Estimates from a network trained on simulations for known or invented materials (not simulated directly).

Calculations on a stack of two Cu2WS4 monolayers with ML-r2SCAN+rVV10 (remark: this method failed a lab check) yield a separation energy per unit area of 0.274 J m⁻².